Hf(0001) on SrF2(110) (fluorite structure)
functional: ML-r2SCAN+rVV10 with HSE06 band edges
Ec − EF at the interface: 2.34 eV

tetragonal Ir2TaZrCa in I-4m2
functional: ML-DFT (r2SCAN)
direction-averaged coefficient of linear thermal expansion (CLTE) at 300 K: 7.0 ppm/K

Rh(001) on LaPO4(001) (monazite structure)
functional: ML-r2SCAN+rVV10 with HSE06 band edges
Ec − EF at the interface: 3.69 eV

tetragonal AlZnMgCuSe4 in I-4, temperature: 300
functional: ML-DFT (r2SCAN)
κL (avg., isotopically pure, 300 K, r2SCAN-BTE): 6.9 W/m-K

a-Sm2Sr2O5/4H-SiC
functional: ML-r2SCAN with hybrid band edges
remark: a learned potential made the glass; this method failed a lab check; 4f levels left out
CBO (Sm2Sr2O5 relative to 4H-SiC): -0.51 eV

amorphous Sn7Ge7Ta86
functional: ML-r2SCAN+rVV10
remark: a learned potential made the glass
E: 144 GPa

monoclinic Ru2Fe4Ca3Si6 in C2/m
functional: ML-DFT (r2SCAN)
E_f: -0.47 eV/atom

Ni(111)/andalusite-structured Al2SiO5(001) interface
functional: ML-r2SCAN+rVV10 with HSE06 band edges
Ec − EF at the interface: 3.72 eV